- C6H4AgN5 (No. 2): ML-r2SCAN+rVV10 effective mass of electrons 5 m_0
- LiMnF5 (No. 15): ML-r2SCAN+U effective mass of electrons 2.3 m_0
- Y3BiO3 (No. 12): ML-DFT-r2SCAN effective mass of electrons 2.2 m_0
- CdZnInOF5 (No. 29): ML-r2SCAN+rVV10, without spin-orbit coupling, over all directions effective mass of electrons 0.4 m_0
- NaMgZnBeScSe5 (No. 6): ML-DFT-r2SCAN effective mass of electrons 0.8 m_0
- Y2P2Se6 (No. 14): ML-r2SCAN+rVV10 effective mass of electrons 1.0 m_0
- KTaWO6 (No. 14): ML-DFT-r2SCAN effective mass of electrons 2.7 m_0
- Lu2Zn4HfO4S5 (No. 21): ML-DFT-r2SCAN effective mass of electrons 0.5 m_0
- Tl2YSb4O12Cl (No. 8): ML-r2SCAN+rVV10 effective mass of electrons 0.5 m_0
- Sr2AlN2Cl (Pnma): ML-DFT-r2SCAN effective mass of electrons 0.4 m_0
- Rb3GaS3 (No. 12): ML-r2SCAN+rVV10 effective mass of electrons 0.4 m_0
- C8H6BrLiO2 (P2/c): ML-r2SCAN+rVV10 effective mass of electrons 5 m_0